The numbers that follow are not calculations or measurements: all are machine-learned estimates of what the specified method would give. Some random noise has been added.

Next is δ-MoN-type MoN(10-11) coated with Rh(111), with 10.1 atoms/nm² of Mg at the boundary (remark: not checked against measurements), where ML-r2SCAN puts the relaxed adhesion energy (work per area to split the interface, minimized over which surface keeps the impurity) at about 2.11 J/m².
Result for the interface between Ba(110) and rock salt-type TiC(110) containing 5.7e14 H atoms per square centimetre (remark: not checked against measurements), ML-r2SCAN level, interfacial work of separation: about 1.98 J/m².
The relaxed separation work (lower of the values for leaving the impurity on the film or on the substrate) that ML-r2SCAN assigns to a film of Ir(001) on TiO2-ended BaTiO3(001) (cubic perovskite structure) with P at 6.3 atoms per nm² at the interface (remark: not checked against measurements) is about 0.2 J/m2.
Our ML-r2SCAN estimate of the work of separation after relaxation for the Au(111)/MgWO4(010) (wolframite structure) junction incorporating F at an areal density of 5.1 nm^-2 (remark: not checked against measurements) is 0.5 J/m2.
The ML-r2SCAN impurity-modified work of separation for the Ir(111)/Pd2Si(11-21) (Fe2P structure) boundary decorated with 1.9 Al atoms per square nanometre (remark: not checked against measurements) is 3.0 J/m².
[ML-r2SCAN+rVV10] The relaxed separation energy per unit area for Ca(111)/Sc2O3(110) (bixbyite structure) with 13.2 atoms/nm² of Cl between film and substrate (remark: this method failed a lab check: a work of adhesion's change between two substrates) is about 1.3 J/m2.
The work of separation for the interface between Mg(0001) and V-ended V3Si(001) (A15 structure) containing H at an areal density of 3.7 nm^-2 (remark: not checked against measurements), according to ML-r2SCAN, is about 1.7 J/m².
For the relaxed adhesion energy (work per area to split the interface, minimized over which surface keeps the impurity) for a layer of Sn(100) on a substrate of LaOBr(001) (matlockite structure) with H at a coverage of 2/3 ML sandwiched between them (remark: this method failed a lab check: a work of adhesion's change between two substrates), the ML-r2SCAN+rVV10 value is about 0.2 J/m2.
In this work, the work of separation for a film of Pd(001) on MoC(10-10) (tungsten carbide structure) with 4.1e14 atoms/cm² of Si at the interface (remark: not checked against measurements) at the ML-r2SCAN level is 2.0 J/m2.
Applied to an overlayer of Pt(111) on Ga2O3(100) (β-gallia structure) with 2.8e14 P atoms per square centimetre at the buried interface (remark: this method failed a lab check: a work of adhesion's change between two substrates), ML-r2SCAN+rVV10 gives the work of separation (relaxed separated slabs minus the joined interface, per unit area, with the impurity on its preferred side) as 0.3 J/m2.
Question: For Co2Si-type Ni2Si(210) covered first with 10.5 Ti atoms per square nanometre and then with Sn(100) (remark: not checked against measurements), what is the interfacial work of separation in ML-r2SCAN? Answer: about 2.8 J/m2.
At the ML-r2SCAN+rVV10 level, the work of separation (relaxed, with the impurity staying on whichever surface gives the lower energy) for Pd(001)/ζ-Fe2N-type W2C(111) with an amount of O equivalent to 2/3 ML between film and substrate (remark: this method has passed no lab check, and failed one on pairs that react) is 1.4 J/m².
Checked the ML-r2SCAN+rVV10 relaxed film-substrate work of separation for the Sn(100)-on-wurtzite-type GaN(10-10) interface carrying 10.4 atoms of O per square nanometre (remark: this method failed its lab check) and got 1.75 J/m².
ML-r2SCAN+rVV10 | Ta(110) deposited over Cr at a coverage of 1/4 ML on HfO2(001) (baddeleyite structure) (remark: this method failed a lab check: a work of adhesion's change between two substrates) | work of adhesion (energy per area to part the interface into relaxed surfaces, leaving the impurity where the energy is lower) | 2.60 J/m2
Turning to Cu(111) bonded to Ta2C(01-12) (anti-CdI2 structure) with a sheet density of 1.0e15 Zr atoms per cm² in between (remark: not checked against measurements), the ML-r2SCAN relaxed work of separation (cost per unit area of detaching the film, with the impurity on the more favourable face) amounts to about 3.3 J/m2.
If ML-r2SCAN is used for the Cu(111)/MnP-type NiGe(111) junction incorporating 0.60 ML of Si (remark: not checked against measurements), the resulting relaxed work of separation (cost per unit area of detaching the film, with the impurity on the more favourable face) is 1.6 J/m2.
Using ML-r2SCAN, we find that the film-substrate work of separation (including relaxation, with the impurity remaining on the surface where it is more stable) for the Ta(110)/corundum-type Al2O3(11-20) interface with Cl at 9.8 atoms per nm² (remark: not checked against measurements) is 0.09 J/m2.
